compound & theory & E$_{v}$(film) - E$_{v}$(substrate) [eV] \\
\hline
TiPtSn(110) [F$\bar{4}$3m] covered by La$_{2}$O$_{2}$S(0001) [P$\bar{3}$m1] & ML-r2SCAN+rVV10 with HSE06 band edges & -2.58 \\